formula & symmetry & method & remark & result \\
\hline
CsBaY(AlO3)2 & R3m & ML-hybrid DFT (HSE06) & - & estimated band gap 5.5 eV \\
Cr$_{2}$S$_{6}$SnTl$_{2}$ & P$\bar{3}$1m & ML-hybrid DFT (HSE06) & - & high-frequency dielectric constant 8.0 \\
BiCl$_{6}$CoTl & C2 & ML-r2SCAN+U+rVV10 & - & electron effective mass m* 22 m_0 \\
Ir(111)/fluorite-type PbF$_{2}$(110) interface & - & ML-r2SCAN+rVV10 with HSE06 band edges & - & n-type SBH 2.9 eV \\
Ca$_{2}$TaH$_{8}$C$_{10}$N$_{5}$ & Pnma & ML-DFT (r2SCAN) & - & α$_{V}$/3 at room temperature 14 ×10⁻⁶ K⁻¹ \\
As$_{2}$GaRb$_{2}$ & P2$_{1}$/c & ML-r2SCAN+rVV10 & - & ΔE$_{f}$ -0.6 eV per atom \\
I$_{3}$LiMg & R$\bar{3}$ & ML-r2SCAN+U+rVV10 & - & estimated band gap 4.2 eV \\
interface of β-(Al$_{0.625}$Ga$_{0.375}$)$_{2}$O$_{3}$ with β-(Al$_{0.375}$Ga$_{0.625}$)$_{2}$O$_{3}$, (010) orientation, at the in-plane lattice constant of β-AlGaO$_{3}$ & - & an ML model of a dielectric-dependent hybrid + SOC & this method failed a lab check & conduction band offset of the second layer with respect to the first layer -0.6 eV \\